To the reader: each result here is what a machine-learned model estimates the named functional would give, not a calculation or measurement. Some random noise has been added.

In the ML-r2SCAN description of S on the Ge sublattice at the interface of PtAl₂ (relaxed from COD 9009032) on Ge(100) (remark: an idealized interface), the dopant segregation energy (positive if the dopant prefers the semiconductor interior to every interface site) is -1.8 eV.
For an extra Cl atom between lattice sites located at the Si(100)/AuSn (relaxed from COD 1510301) boundary (remark: an idealized interface), ML-r2SCAN gives the interface segregation energy (lowest-energy interface site minus semiconductor bulk site) as -3.1 eV.
Within ML-r2SCAN, the bulk-to-interface transfer energy (dopant energy at the best interface site minus that in the semiconductor) for the vanadium interstitial at the interface that Si(100) forms with HfIr₃ (relaxed from COD 1522740) (remark: an idealized interface) comes to -2.5 eV.
With ML-r2SCAN, the solute segregation energy (energy with the dopant at its preferred interface site less that with it in the semiconductor) for the Pt/Si(110) interface with the O_i defect (remark: an idealized interface) is -1.3 eV.
Modelling an interstitial Al atom at the interface that Si(110) forms with Au (remark: an idealized interface) with ML-r2SCAN, one finds that the bulk-to-interface segregation energy is -4.15 eV.
The interface segregation energy (referenced to the dopant inside the semiconductor, negative if the best interface site attracts it) for an extra Cu atom between lattice sites sitting between the Pb film and the SiGe(100) surface (remark: an idealized interface), according to ML-r2SCAN, is about -1.10 eV.
For the Hf interstitial at the interface of TiPdGe on Si(100) (remark: an idealized interface), the best-site segregation energy expected from ML-r2SCAN is about -1.95 eV.
Entry for an interface between YPd₃ and Ge(100) containing one Zn atom in place of a host Ge atom (remark: an idealized interface): ML-r2SCAN dopant segregation energy (best interface site relative to the semiconductor interior, negative if the interface is preferred) = -0.51 eV.
Note on an interface between NbCo₂Ga and Si(100) containing substitutional P on the Si site (remark: an idealized interface): dopant segregation energy with ML-r2SCAN is -0.9 eV.
[ML-r2SCAN] The solute segregation energy (energy with the dopant at its preferred interface site less that with it in the semiconductor) for the F_i defect at the buried interface of WSi₂-covered Ge(100) (remark: an idealized interface) is about -1.6 eV.
Evaluating the interfacial segregation energy for the Pd interstitial at an interface site in the VN/Si(110) stack (remark: an idealized interface) with ML-r2SCAN gives -0.73 eV.
For the segregation energy (negative when the best interface site is more stable than a site inside the semiconductor) of the Al-on-Si substitution located at the Si(110)/Na (bcc) boundary (remark: an idealized interface), ML-r2SCAN yields -0.4 eV.
Q: What is the ML-r2SCAN interfacial dopant segregation energy for W at an interstitial site sitting between the Er₂Pt film and the Si(100) surface (remark: an idealized interface)? A: -2.3 eV.
The ML-r2SCAN functional places the bulk-to-interface segregation energy for an extra Cu atom between lattice sites in the interfacial region of amorphous Ba₀.₈La₀.₂O₁.₁/Si(100) (remark: an idealized interface; a learned potential made the glass) at about -0.1 eV.
Next is an interface between Ru and SiGe(110) containing Mg substituting for Si (remark: an idealized interface), where ML-r2SCAN puts the segregation energy at -1.6 eV.
Checked the ML-r2SCAN interface segregation energy (referenced to the dopant inside the semiconductor, negative if the best interface site attracts it) for an interface between amorphous B₀.₉Hf₀.₁O₁.₅₅ and Si(100) containing substitutional Sb (remark: an idealized interface; a learned potential made the glass) and got about 0.05 eV.
